{"compound": "RhSi(111) covered by Na(110)", "method": "ML-r2SCAN+rVV10", "remark": "this method failed a lab check", "work per unit area to separate the interface into two free surfaces [J/m²]": 1.75}
{"compound": "BaHI(001) covered by ThNi₂(0001)", "method": "ML-r2SCAN+rVV10", "remark": "this method failed a lab check", "work per unit area to separate the interface into two free surfaces [J/m²]": 0.70}